## BiZn₂InO₆ [R3]
ML-r²SCAN+U shifted to the HSE06 gap results
estimated excess of the optical onset over the energy gap: 0.427 eV

## CsTlGe₂Cl₈ [P1̄]
ML-r²SCAN+U+rVV10 shifted to the HSE06 gap results
estimated excess of the optical onset over the energy gap: 0.111 eV

## BaCoTaO₆ [C2]
ML-r²SCAN+U shifted to the HSE06 gap results
estimated excess of the optical onset over the energy gap: 0.041 eV

## LiAcSbH [P3m1]
ML-r²SCAN shifted to the HSE06 gap results
estimated excess of the optical onset over the energy gap: 0.544 eV

## Ac₂CoTiO₆ [P4/mmm]
ML-r²SCAN+U shifted to the HSE06 gap results
estimated excess of the optical onset over the energy gap: 0.596 eV

## Ba₃RhO₅ [P4/mbm]
ML-r²SCAN shifted to the HSE06 gap results
estimated excess of the optical onset over the energy gap: 0.072 eV

## Si₂₆Br₁₀F₈ [P1̄]
ML-r²SCAN+rVV10 shifted to the HSE06 gap results
estimated excess of the optical onset over the energy gap: 0.266 eV

## C₁₀H₈Cl₂Fe₂OSr [C2]
ML-r²SCAN+rVV10 shifted to the HSE06 gap results
estimated excess of the optical onset over the energy gap: 0.048 eV

## CsRbMgCl₄ [I4mm]
ML-r²SCAN shifted to the HSE06 gap + SOC results
estimated excess of the optical onset over the energy gap: 0.200 eV

## LiAgGeF6 [P-31c]
ML-r²SCAN shifted to the HSE06 gap results
estimated excess of the optical onset over the energy gap: 0.715 eV

## KTaV2O8 [Pnma]
ML-r²SCAN shifted to the HSE06 gap results
estimated excess of the optical onset over the energy gap: 0.115 eV

## Na₂O₅ [P2₁2₁2₁]
ML-r²SCAN+rVV10 shifted to the HSE06 gap results
estimated excess of the optical onset over the energy gap: 0.031 eV

## C₁₁H₁₆N₂O₂SiW [P1̄]
ML-r²SCAN+rVV10 shifted to the HSE06 gap results
estimated excess of the optical onset over the energy gap: 0.028 eV

## K₄Ag₆BaF₂₄ [R3̄m]
ML-r²SCAN shifted to the HSE06 gap results
estimated excess of the optical onset over the energy gap: 0.109 eV

## LuSF [R3̄m]
ML-r²SCAN shifted to the HSE06 gap results
estimated excess of the optical onset over the energy gap: 0.758 eV

## CaAgSBr [R-3m]
ML-r²SCAN+rVV10 shifted to the HSE06 gap results
estimated excess of the optical onset over the energy gap: 0.078 eV

## SiC₂ [Pnma]
ML-r²SCAN+rVV10 shifted to the HSE06 gap results
estimated excess of the optical onset over the energy gap: 0.496 eV

## In₅As₁₁O₂₄ [C2]
ML-r²SCAN+rVV10 shifted to the HSE06 gap results
estimated excess of the optical onset over the energy gap: 0.154 eV

## CrO₃ [Pbcm]
ML-r²SCAN shifted to the HSE06 gap results
estimated excess of the optical onset over the energy gap: 0.136 eV

## Ba4Np2Tl3ZnO12 [Cm]
ML-r²SCAN shifted to the HSE06 gap results
estimated excess of the optical onset over the energy gap: 0.483 eV

## CoRuF₆ [P1̄]
ML-r²SCAN shifted to the HSE06 gap results
estimated excess of the optical onset over the energy gap: 0.064 eV

## MgSc₂HfSe₆ [R3]
ML-r²SCAN shifted to the HSE06 gap results
estimated excess of the optical onset over the energy gap: 0.403 eV

## GdMoO₄ [C2/c]
ML-r²SCAN+U shifted to the HSE06 gap results
estimated excess of the optical onset over the energy gap: 0.549 eV

## Sr₄In₆GeTe₉S₅ [P2₁]
ML-r²SCAN+rVV10 shifted to the HSE06 gap results
estimated excess of the optical onset over the energy gap: 0.186 eV

## Ca3BiCl3 [Pm-3m]
ML-r²SCAN shifted to the HSE06 gap + SOC results
estimated excess of the optical onset over the energy gap: 0.015 eV

## BaPb(AsO₄)₂ [C2/m]
ML-r²SCAN shifted to the HSE06 gap results
estimated excess of the optical onset over the energy gap: 0.480 eV

## IBr [P21/c]
ML-r²SCAN+rVV10 shifted to the HSE06 gap results
estimated excess of the optical onset over the energy gap: 0.159 eV

## Lu₂GeBr₂ [R3̄m]
ML-r²SCAN+rVV10 shifted to the HSE06 gap results
estimated excess of the optical onset over the energy gap: 0.590 eV

## SnPu₂O₆ [P3̄1m]
ML-r²SCAN shifted to the HSE06 gap results
estimated excess of the optical onset over the energy gap: 0.158 eV

## SrCu2S2 [I41/amd]
ML-r²SCAN shifted to the HSE06 gap results
estimated excess of the optical onset over the energy gap: 0.066 eV

## Ge3VS8F48 [P-1]
ML-r²SCAN shifted to the HSE06 gap + SOC results
estimated excess of the optical onset over the energy gap: 0.542 eV

## RuAlW₂O₈ [P3̄m1]
ML-r²SCAN+U shifted to the HSE06 gap results
estimated excess of the optical onset over the energy gap: 0.124 eV